Surrogate-model predictions

When P6/mmm SrPd5(10-10) on P63mc ZnO(11-20) is calculated with ML-r2SCAN+rVV10 (remark: this method failed a lab check: work of separation), the W_sep is 1.45 J/m².
When Ce(111)/Ti2N(101) is calculated with ML-r2SCAN+rVV10 (remark: this method has passed no lab check, and failed one on pairs that react), the W_sep is 2.86 J/m².